Surrogate-model predictions

ML-HSE06 hybrid DFT run on tetragonal GeO2, chlorine-cadmium pair (ClO–CdGe) finished: E_bind (energy cost of separating the pair) for (Cd_Ge-Cl_O)′ from Cd_Ge′′ + Cl_O^• = 1.3 eV
ML-predicted HSE06 hybrid DFT run on wurtzite AlN (No. 186), strontium-arsenic pair (SrAl–AsN) finished: E_bind (energy cost of separating the pair) for neutral defects = 1.01 eV
estimated HSE06 hybrid DFT run on monoclinic ordered Hf0.5Zr0.5O2 (No. 7), lanthanum-silver pair (LaHf–AgHf), compositionally ordered alloy finished: E_bind (energy cost of separating the pair) for Fermi level at the host's own trapped hole's level = 0.67 eV
surrogate HSE06 hybrid DFT run on rock salt MgO, hydrogen-zirconium pair (H_i–Zr_Mg) finished: E_bind (energy cost of separating the pair) for neutral defects = 2.84 eV